Neural-network predictions for known or invented materials (not calculations).

Crystal & Symmetry & Functional & Remark & Result \\
\hline
ScCoO3 perovskite(100) surface & - & ML-r2SCAN meta-GGA & - & ionisation energy 5.74 eV \\
Cu3SiSe3(01-12) surface & R-3, #148 & ML-r2SCAN meta-GGA & - & specific surface energy 0.23 J m-2 \\
BaNb4O6(001) (P4/mmm)/GeS(100) (Pnma) stack & - & ML-r2SCAN+rVV10 & this method failed a lab check & W_sep 0.75 J m-2 \\
Ba3Sr6Hf2Ti4Cr3O27 & R3c, #161 & ML-HSE06 hybrid DFT & - & high-frequency dielectric constant ε∞ 5.50 \\